# Machine-learning estimates (not simulated directly)

ErSb deposited on SiGe (100) by ML-r2SCAN with HSE06 band edges (remark: this method failed a lab check; 4f levels left out) -> ΦBn 0.46 eV
K3GaS3 in C2/m by ML-r2SCAN+rVV10 -> ΔHf -1.34 eV per atom